Ti<sub>0.53</sub>Nb<sub>0.24</sub>Al<sub>0.23</sub>O<sub>2.005</sub> glass
functional: ML-r2SCAN+rVV10
remark: a learned potential made the glass
modulus of elasticity: 116 GPa

Hf<sub>0.75</sub>Y<sub>0.25</sub>O<sub>1.875</sub> glass
functional: ML-r2SCAN+rVV10
remark: a learned potential made the glass
modulus of elasticity: 141 GPa